Throughout this document, values are a machine-learned model's estimates of what the named functional would produce, not calculations or measurements. Some random noise has been added.

Checked the ML-HSE06 binding energy (positive if they attract) (between neutral defects) for an interstitial C atom complexed with an interstitial Co atom in silicon and got 1.0 eV.
Based on ML-HSE06, the E_bind (neutral defects, isolated defects minus complex) for the complex formed by nitrogen at an interstitial site and a lithium dopant on a cadmium site in CdTe (cadmium telluride) is estimated at 0.9 eV.
If you need the bulk-to-interface segregation energy for a single Si atom replacing Ge at the Ge(001) face beneath a layer of Sc5Pb3 (remark: an idealized interface), ML-r2SCAN gives about 0.2 eV.
Q: What is the ML-HSE06 stepwise interstitial binding energy for silicon-I containing interstitial O attached to a dopant-vacancy complex of composition Ge3V (remark: all defects neutral)? A: 1.7 eV.
With the ML-HSE06 functional, the cumulative binding energy for a complex of one vacancy and two Al and two Zn on adjoining lattice sites in diamond cubic Si (No. 227) (remark: all defects neutral) works out to 5.2 eV.
For Pd on Si's site next to W on Si's site in diamond cubic Si (Fd-3m), ML-HSE06 gives the E$_{bind}$ for neutral pair from neutral constituents (energy released on pairing) as about 0.99 eV.
According to ML-r2SCAN+rVV10, the work of adhesion (energy per area to part the interface into relaxed surfaces, leaving the impurity where the energy is lower) for the interface between Nb(110) and HfO2(210) (polar orthorhombic hafnia type) containing 11.4 atoms of F per square nanometre (remark: this method failed a lab check: a work of adhesion's change between two substrates) equals 1.01 J m-2.
The ML-r2SCAN data give the dopant segregation energy (best interface site relative to the semiconductor interior, negative if the interface is preferred) for one N atom in an interstitial position at the buried interface of Ti3Pd5-covered Si(110) (remark: an idealized interface) as about -1.2 eV.
Our ML-HSE06 estimate of the binding energy (positive if they attract) (between neutral defects) for the (Mn_Si + Cu_i) complex in zinc-blende SiGe (F-43m, No. 216, atomically ordered alloy) is 1.98 eV.
The ML-HSE06 functional places the binding energy (positive if they attract) (between neutral defects) for the Cu_i-Br_C complex in 4H-silicon carbide at 0.2 eV.
ML-r2SCAN puts the segregation energy for an interstitial Pd atom at the buried interface of Nb2Se (relaxed from COD 2106860)-covered Si(001) (remark: an idealized interface) at -0.6 eV.
